# Learned estimates of DFT results for possibly hypothetical materials (not first-principles results)

crystal, method, remark, unrelaxed work of separation [J/m²]
AuSi3 on top of HfO2, ML-DFT (r2SCAN), a learned potential made the glass, 2.09
"largely disordered MoY on top of ZrO2, with 4.5 interfacial O atoms per nm²", ML-DFT (r2SCAN), a learned potential made the glass, 4.32
OsZn on amorphous Al2O3, ML-DFT (r2SCAN), a learned potential made the glass, 1.03
"largely disordered Pt3W on top of Al2O3, with 7 interfacial O atoms per nm²", ML-DFT (r2SCAN), a learned potential made the glass, 2.02
crystalline W3Ag on amorphous ZrO2 with 4.5 O/nm² between them, ML-DFT (r2SCAN), a learned potential made the glass, 3.02
crystalline WZrC2 on top of HfO2, ML-DFT (r2SCAN), a learned potential made the glass, 1.85
La3Sb on top of SiO2, ML-DFT (r2SCAN), a learned potential made the glass, 2.48
Bi3Fe on top of HfSiO4, ML-DFT (r2SCAN), a learned potential made the glass, 0.12